{"formula": "tetragonal ThPd6Ge4 (thorium palladium germanide)", "sg": "#82", "xc": "ML-r2SCAN", "elastic constant (C33) [GPa]": 191}
{"formula": "monoclinic Ca5In2FeSi5 (calcium indium iron silicide)", "sg": "#8", "xc": "ML-r2SCAN", "elastic constant (C33) [GPa]": 107}
{"formula": "CaScIr", "sg": "P4mm", "xc": "ML-r2SCAN", "elastic constant (C33) [GPa]": 59}
{"formula": "triclinic Ba2Ta2O7 (barium tantalum oxide)", "sg": "#2", "xc": "ML-r2SCAN", "elastic constant (C33) [GPa]": 94}
{"formula": "trigonal Pt-Al compound Pt2Al3", "sg": "#164", "xc": "ML-r2SCAN", "elastic constant (C33) [GPa]": 320}
{"formula": "hexagonal Sc3Si5 (scandium silicide)", "sg": "#189", "xc": "ML-r2SCAN", "elastic constant (C33) [GPa]": 180}
{"formula": "monoclinic Sc4Al7GaP12O48", "sg": "#5", "xc": "ML-r2SCAN", "elastic constant (C33) [GPa]": 172}
{"formula": "rhombohedral Ti-Al-Zn-Ni compound Ti2Al5Zn25Ni4", "sg": "#166", "xc": "ML-r2SCAN", "elastic constant (C33) [GPa]": 198}